# A fitted model's guesses for possibly hypothetical materials (not simulated directly)

At the ML-r²SCAN+rVV10 level, the (010) surface of LiSrAl3S6 (space group Cc) shows a surface energy of 0.73 J/m². At the ML model of the study of adsorption in HSE06 (starting from r²SCAN's structures) level, hexagonal Fe$_{3}$GeBi$_{2}$(21-30) (space group P6$_{3}$/mmc, No. 194) shows an adsorption energy of H by HSE06 of -0.34 eV.